Machine-learning estimates, not calculations

| formula | functional | remark | work of separation W_sep [J/m^2] |
|---|---|---|---|
| ErNiSb(110) [F-43m]/Li2S(110) [Fm-3m] interface | ML-predicted r2SCAN+rVV10 | - | 0.8 |
| LaZn(110) [Pm-3m]/TaN(11-20) [P-6m2] interface | ML-predicted r2SCAN+rVV10 | - | 3.6 |
| ScAl3(110) [Pm-3m]/VB(010) [Cmcm] interface | ML-predicted r2SCAN+rVV10 | - | 4.2 |
| Pbcn V2C(010) on P63/mmc V2AlC(0001) | ML-predicted r2SCAN+rVV10 | - | 5.2 |
| NdPt2(100) [Fd-3m]/Cs2TeBr6(100) [Fm-3m] interface | ML-predicted r2SCAN+rVV10 | this method failed a lab check: work of separation | 1.1 |
| Ag(001) on a Zr-terminated Zr2SnC(0001) substrate | ML-predicted r2SCAN+rVV10 | this method has passed no lab check, and failed one on pairs that react | 3.1 |
| MoSi2(001) [I4/mmm]/Nb3Si(100) [P42/n] interface | ML-predicted r2SCAN+rVV10 | - | 3.9 |
| SrHg(111) [Pm-3m]/Ba2ZnN2(001) [I4/mmm] interface | ML-predicted r2SCAN+rVV10 | this method failed a lab check: work of separation | 0.9 |
| Sn(100) [I41/amd]/ZnS(10-10) [P63mc] [4H polytype] interface | ML-predicted r2SCAN+rVV10 | this method failed a lab check: work of separation | 0.5 |
| HfTe5(010) [Cmcm]/Bi2O3(010) [P21/c] interface | ML-predicted r2SCAN+rVV10 | this method failed a lab check: work of separation | 0.2 |
| Al(100) [Fm-3m]/Ga2AsP(100) [P-4m2] [zincblende (110)] interface | ML-predicted r2SCAN+rVV10 | this method failed a lab check: work of separation | 1.3 |
| Mo(110) [Im-3m]/ZnTe(100) [F-43m] interface | ML-predicted r2SCAN+rVV10 | this method failed a lab check: work of separation | 2.1 |
| C2 BaTi2O5(10-1) on P4/nmm LaCuOSe(100) | ML-predicted r2SCAN+rVV10 | - | 1.5 |
| Zr2InN(0001) [P63/mmc]/NbIr(101) [P4/mmm] interface | ML-predicted r2SCAN+rVV10 | - | 4.6 |
| TiN(100) [Fm-3m]/KGa3(112) [I-4m2] interface | ML-predicted r2SCAN+rVV10 | this method failed a lab check: work of separation | 1 |
| Cr3Si(110) [Pm-3n]/Hf5Si3(10-10) [P63/mcm] interface | ML-predicted r2SCAN+rVV10 | - | 4.9 |